At the ML-r2SCAN meta-GGA level, the Nb3Au2/GaAs(110) interface shows an interfacial energy of 0.69 J/m2.
At the ML-r2SCAN meta-GGA level, the PdSn3/c-BN(110) interface shows an interfacial energy of 3.48 J/m2.
At the ML-r2SCAN meta-GGA level, Ta3Au on AlN(0001) shows an interfacial energy of 2.25 J/m2.
According to ML-r2SCAN meta-GGA, the PtGe2/c-BN(001) interface has an interfacial energy of 4.56 J/m2.
According to ML-r2SCAN meta-GGA, the HfNi2Si2/ZnTe(001) interface has an interfacial energy of 1.18 J/m2.
At the ML-r2SCAN meta-GGA level, K on O-terminated diamond(110) shows an interfacial energy of 0.47 J/m2.
At the ML-r2SCAN meta-GGA level, the Pd2Ga/O-terminated diamond(111) interface shows an interfacial energy of -1.83 J/m2.
According to ML-r2SCAN meta-GGA, the Sc5Pb3/AlP(001) interface has an interfacial energy of -0.19 J/m2.